Q: What does ML-DFT-r2SCAN give for SmRhTl (P-62m)?
A: The elastic constant C44 is 39.1 GPa.

Q: What does ML-DFT-r2SCAN give for La2Ga12Ni6Ru6Rh3 (C2/m)?
A: The elastic constant C44 is 80.3 GPa.

Task: estimate the ML-DFT-r2SCAN result for Zn7AsBr5F20 (No. 115).
Answer: elastic constant C44 16.1 GPa

Q: What does ML-DFT-r2SCAN give for AlP3O9 (Cc)?
A: The elastic constant C44 is 64.3 GPa.

Q: What does ML-DFT-r2SCAN give for HfV3Se6 (P-1)?
A: The elastic constant C44 is 43.0 GPa.

Task: estimate the ML-DFT-r2SCAN result for Nb8V10Sn5SbH2 (Pmmm).
Answer: elastic constant C44 76.0 GPa

Q: What does ML-DFT-r2SCAN give for MnNb10Ni7P8 (No. 87)?
A: The elastic constant C44 is 119.8 GPa.

Q: What does ML-DFT-r2SCAN give for Pu3ScZn7FePd (No. 65)?
A: The elastic constant C44 is 40.9 GPa.

Q: What does ML-DFT-r2SCAN give for Sr9Mg6Al2Zn4Au12 (No. 71)?
A: The elastic constant C44 is 19.4 GPa.

Q: What does ML-DFT-r2SCAN give for LiGaSn4 (No. 140)?
A: The elastic constant C44 is 16.5 GPa.

Task: estimate the ML-r2SCAN+rVV10 result for BaRaSn2Te4 (No. 10).
Answer: elastic constant C44 28.7 GPa

Task: estimate the ML-r2SCAN+rVV10 result for BaAg2SiSe3S (No. 1).
Answer: elastic constant C44 18.7 GPa

Q: What does ML-DFT-r2SCAN give for CaLaRh2Ga4 (No. 65)?
A: The elastic constant C44 is 30.8 GPa.

Q: What does ML-DFT-r2SCAN give for Sr2TcO4 (No. 139)?
A: The elastic constant C44 is 63.7 GPa.

Task: estimate the ML-DFT-r2SCAN result for Ca4Sc4Ga3Ni2Au3 (Pmm2).
Answer: elastic constant C44 32.0 GPa

Q: What does ML-DFT-r2SCAN give for Ba3Au2Si2 (C2/m)?
A: The elastic constant C44 is 18.8 GPa.